# Output of a DFT surrogate for possibly hypothetical materials (not simulated directly)

ML-r²SCAN predicts that amorphous In2O3-ZnO-SnO2 (23.8 mol% ZnO and 17.5 mol% SnO2, balance In2O3) (remark: a learned potential made the glass) has an ε(0) of 15.8.

ML-r²SCAN gives amorphous Y49Mg34W17 oxide (remark: a learned potential made the glass) an ε(0) of 16.6.

ML-r²SCAN gives amorphous Si73Mg27 oxynitride with 19% N (remark: a learned potential made the glass) an ε(0) of 6.46.

ML-r²SCAN predicts that amorphous Ta0.67Si0.33O2.16N0.11 (remark: a learned potential made the glass) has an ε(0) of 12.2.

ML-r²SCAN gives amorphous N60Si31O9 (mass density 3.077 g cm⁻³) (remark: a learned potential made the glass) an ε(0) of 7.6.

ML-r²SCAN gives amorphous TiO2-doped ZrO2 (4 mol% TiO2) (remark: a learned potential made the glass) an ε(0) of 24.4.

ML-r²SCAN predicts that amorphous TiO2-Nb2O5-ZrO2 (molar ratio 65:25:10) (remark: a learned potential made the glass) has an ε(0) of 27.8.

ML-r²SCAN gives amorphous Si0.83Ca0.17O1.03N0.53 (remark: a learned potential made the glass) an ε(0) of 7.16.

ML-r²SCAN predicts that amorphous TiO1.77N0.15 (remark: a learned potential made the glass) has an ε(0) of 33.4.

ML-r²SCAN predicts that amorphous SnO2-SiO2-WO3-BaO (molar ratio 41:32:24:3) (remark: a learned potential made the glass) has an ε(0) of 9.0.

ML-r²SCAN predicts that amorphous As13S87 (remark: a learned potential made the glass) has an ε(0) of 5.47.

ML-r²SCAN gives amorphous W0.83B0.17O1.77N0.65 (remark: a learned potential made the glass) an ε(0) of 13.6.

ML-r²SCAN predicts that amorphous ZrO2-WO3-In2O3 (molar ratio 71.4:20.5:8.1) (remark: a learned potential made the glass) has an ε(0) of 19.9.

ML-r²SCAN gives amorphous SiO2-Nb2O5-Ta2O5 (molar ratio 84.4:8.1:7.5) (remark: a learned potential made the glass) an ε(0) of 6.00.

ML-r²SCAN predicts that amorphous In53Zn38Ti9 oxide (remark: a learned potential made the glass) has an ε(0) of 16.3.

ML-r²SCAN predicts that amorphous Si0.39La0.34Zr0.27O1.18N0.44 (remark: a learned potential made the glass) has an ε(0) of 18.2.

ML-r²SCAN gives amorphous In2O3-MgO (molar ratio 49.3:50.7) (remark: a learned potential made the glass) an ε(0) of 14.2.

ML-r²SCAN predicts that amorphous Hf62Lu38 oxynitride with 15% N (remark: a learned potential made the glass) has an ε(0) of 19.2.

ML-r²SCAN gives amorphous ZnO-HfO2-Ga2O3 (molar ratio 64.5:28:7.5) (remark: a learned potential made the glass) an ε(0) of 14.8.

ML-r²SCAN predicts that amorphous Zr79Ta21 oxide (remark: a learned potential made the glass) has an ε(0) of 23.3.

ML-r²SCAN predicts that amorphous As33Sb19Se48 (remark: a learned potential made the glass) has an ε(0) of 17.6.

ML-r²SCAN gives amorphous Nb2O5-TiO2 (molar ratio 94.2:5.8) (remark: a learned potential made the glass) an ε(0) of 24.8.

ML-r²SCAN predicts that amorphous Zr80Ca20 oxynitride with 14% N (remark: a learned potential made the glass) has an ε(0) of 22.9.

ML-r²SCAN gives amorphous HfO2-La2O3-SiO2 (molar ratio 93.9:2:4.1) (remark: a learned potential made the glass) an ε(0) of 18.7.

ML-r²SCAN gives amorphous Zr0.4Hf0.33Bi0.27O1.14N0.49 (remark: a learned potential made the glass) an ε(0) of 26.7.

ML-r²SCAN gives amorphous Ga0.75Hf0.21B0.04O0.82N0.52 (remark: a learned potential made the glass) an ε(0) of 14.6.

ML-r²SCAN predicts that amorphous Se70Y21W9 (remark: a learned potential made the glass) has an ε(0) of 15.8.

ML-r²SCAN predicts that amorphous Si64B16Al14Zr6 oxide (remark: a learned potential made the glass) has an ε(0) of 4.52.

ML-r²SCAN predicts that amorphous Si0.97Ga0.03O0.58N0.94 (remark: a learned potential made the glass) has an ε(0) of 6.98.

ML-r²SCAN predicts that amorphous P77B15Sr8 oxide (remark: a learned potential made the glass) has an ε(0) of 5.26.

ML-r²SCAN gives amorphous Y0.79Sr0.21O0.47N0.62 (remark: a learned potential made the glass) an ε(0) of 19.9.

ML-r²SCAN predicts that amorphous SnO2-ZnO-GeO2 (molar ratio 41:40:19) (remark: a learned potential made the glass) has an ε(0) of 13.3.